ML-DFT (r2SCAN) predicts that CuRu3Zn2 [P-3m1, trigonal] has a lowest Drude plasma frequency of 3.82 eV.
ML-DFT (r2SCAN) gives BaIrPdGa2 [P4/nmm, tetragonal] a lowest Drude plasma frequency of 2.91 eV.
ML-DFT (r2SCAN) gives ScY2AlN [F222, orthorhombic] a lowest Drude plasma frequency of 2.24 eV.
ML-DFT (r2SCAN) predicts that Sr4MnTa3N8 [I41/amd] has a lowest Drude plasma frequency of 0.76 eV.
ML-DFT (r2SCAN) predicts that Ca2Ag5Ga4 [Fmmm] has a lowest Drude plasma frequency of 3.82 eV.
ML-DFT (r2SCAN) gives Ca3In9Ni2AgSn9 [P4/mmm, tetragonal] a lowest Drude plasma frequency of 3.43 eV.
ML-DFT (r2SCAN) gives Ti4NbS8 [P6/mmm, hexagonal] a lowest Drude plasma frequency of 1.44 eV.
ML-DFT (r2SCAN) gives MgCSi [Cmcm, orthorhombic] a lowest Drude plasma frequency of 1.69 eV.
ML-DFT (r2SCAN) gives Zr2CrAu [P4/mmm, tetragonal] a lowest Drude plasma frequency of 3.62 eV.
ML-DFT (r2SCAN) gives ScPd14Bi [Amm2] a lowest Drude plasma frequency of 2.66 eV.
ML-DFT (r2SCAN) gives Y3SiHf4 [P4/mmm, tetragonal] a lowest Drude plasma frequency of 1.74 eV.
ML-DFT (r2SCAN) gives ScMg3H4 [I4/mmm, tetragonal] a lowest Drude plasma frequency of 2.56 eV.
ML-DFT (r2SCAN) gives MnCo3P4 [P2/m] a lowest Drude plasma frequency of 2.75 eV.
ML-DFT (r2SCAN) predicts that ZnRhSbO6 [P-31c, trigonal] has a lowest Drude plasma frequency of 0.70 eV.
ML-r²SCAN+rVV10 predicts that Sn4Y3ScTe8 [R-3m, rhombohedral] has a lowest Drude plasma frequency of 1.15 eV.
ML-DFT (r2SCAN) gives YZnIn2Ag7Pt4 [I-4m2, tetragonal] a lowest Drude plasma frequency of 4.32 eV.
ML-DFT (r2SCAN) predicts that Sr2Mg6In [C2/m, monoclinic] has a lowest Drude plasma frequency of 3.47 eV.
ML-DFT (r2SCAN) gives Mo6W5Mn [Immm, orthorhombic] a lowest Drude plasma frequency of 3.95 eV.
ML-r²SCAN+rVV10 predicts that Ca4PdPt [C2/c] has a lowest Drude plasma frequency of 2.47 eV.
ML-r²SCAN+rVV10 gives La8Te2As3SO2 [Pmma, orthorhombic] a lowest Drude plasma frequency of 1.26 eV.
ML-DFT (r2SCAN) gives Ta2HfZnN [P4/mmm, tetragonal] a lowest Drude plasma frequency of 3.68 eV.
ML-DFT (r2SCAN) predicts that CaAuGa2 [Pnma, orthorhombic] has a lowest Drude plasma frequency of 3.08 eV.
ML-DFT (r2SCAN) predicts that Sr2Al2Si3 [Cmcm, orthorhombic] has a lowest Drude plasma frequency of 2.02 eV.
ML-DFT (r2SCAN) gives Ca2Ni3Se8 [Pm, monoclinic] a lowest Drude plasma frequency of 0.80 eV.